Approximate values: calculated results with some random noise added.

Note on YPtSb(110) (F4̄3m) deposited on SiGe(110) (F4̄3m): conduction band offset (YPtSb relative to SiGe) with approximate r2SCAN+rVV10 with HSE06 band edges is 0.46 eV.
This section concerns W-vacancy-assisted migration of W-site In in wolfram (Im3̄m, bcc), whose monovacancy formation energy in approximate r2SCAN is 3.78 eV.
Q: What is the approximate r2SCAN+rVV10 Wad (unrelaxed) for the NbS₂/ZrSe₂ monolayer contact? A: 0.34 J/m2.
For the Eb for neutral defects (positive = bound) of B_{Ge}–Sb_{Ge} in diamond-cubic germanium, approximate HSE06 yields about 1.23 eV.
Our approximate HSE06 estimate of the migration barrier for 3D diffusion for diffusion of interstitial Mg in gallium mononitride (P6₃mc, wurtzite, q=+2) is about 2.1 eV.
For F_{O}–Ge_{Al} in α-aluminium oxide (R3̄c), the metastable E(1+/2+) - E_VBM expected from approximate r2SCAN is about 3.58 eV.
Based on approximate HSE06, the E_CBM - E(2−/1−) for C_{Ge}–C_{Ge} in germanium-I is estimated at -0.20 eV.
Approximate r2SCAN+rVV10 with HSE06 band edges puts the conduction band offset (GdGaO₃ relative to Ho₂O₃) for GdGaO₃(100) (Pnma) deposited on Ho₂O₃(110) (Ia3̄) (remark: 4f levels left out) at about -0.7 eV.
Property: Eb for Ge_{Zr}²⁻ + La_{Zr}¹⁻ ⇌ (Ge_{Zr}-La_{Zr})³⁻ (positive = bound); system: Ge_{Zr}–La_{Zr} in monoclinic zirconium oxide (P2₁/c); approximate r2SCAN value: about -0.51 eV.
For Sn-vacancy-assisted migration of Sn-site Si in tin(IV) oxide (P4₂/mnm, rutile, q=-4), the migration barrier Em in the [0 0 1] direction expected from approximate r2SCAN is about 1.93 eV.
Q: What is the approximate r2SCAN interface segregation energy with respect to a bulk-like site in Si₀.₅Ge₀.₅ for Si₀.₅Ge₀.₅ on (111) Si with Pb substitution for either Ge or Si at the interface (0.65×10¹⁴/cm²) (remark: the alloy is an ordered stand-in)? A: -0.11 eV.
Evaluating the interface segregation energy with respect to a bulk-like site in Al₀.₂₅Ga₀.₇₅As for the copper interstitial at the interface between Al₀.₂₅Ga₀.₇₅As and the GaAs(001) substrate (1.56×10¹⁴/cm²) with approximate HSE06 gives about 0.0 eV.
Approximate HSE06 predicts the E(1+/3+) - E_VBM for Al on Hf's site next to N on O's site in HfZrO4 (Pc, an ordered alloy) to be 2.84 eV.
The short answer is that the approximate HSE06 E_CBM - E(1−/1+) for Mg_{Ga}–V_{Ga} in β-gallia (remark: Mg_Ga–v_Ga(+1) can rearrange into a lower defect; the host may rearrange around Mg_Ga–v_Ga(+1); Mg_Ga–v_Ga(-1) has rearranged away from the named sites; Mg_Ga–v_Ga can rearrange into a lower defect) is about 2.7 eV.
